# Approximate values from a learned model

Task: estimate the ML-DFT (r2SCAN) result for Rb4Hf2Te13 (#136).
Answer: hole effective mass mp* 1.0 m_e

Task: estimate the ML-r²SCAN+U result for Sc2AlAsO6 (#146).
Answer: hole effective mass mp* 3.0 m_e